{"formula": "non-crystalline Ta2O5-Bi2O3 (molar ratio 84:16)", "xc": "ML-DFT-r2SCAN", "remark": "a learned potential made the glass", "static dielectric constant": 21}
{"formula": "Sb", "sg": "R-3m", "case": "dilute Mg solute", "xc": "ML-r2SCAN+rVV10", "heat of solution from its element [eV]": 0.0}
{"formula": "6H-SiC(0001)/V3Ge interface", "xc": "ML-DFT-r2SCAN", "interface energy [J/m²]": 1.9}
{"formula": "Ce2Ru3Rh3B4", "sg": "P6/mmm", "case": "(11-22) face", "xc": "ML-DFT-r2SCAN", "surface energy [J/m²]": 2.2}